The (110) surface of MgS (Fm-3m) (from the bulk band edges) was studied in ML-hybrid DFT (HSE06), where its ionization potential equals 6.0 eV.
Within ML-r2SCAN+rVV10, an YAlO3(100) [Pnma]/SiO2(001) [P41212] stack (remark: this method failed a lab check) is found to have a work of separation of 2.6 J/m².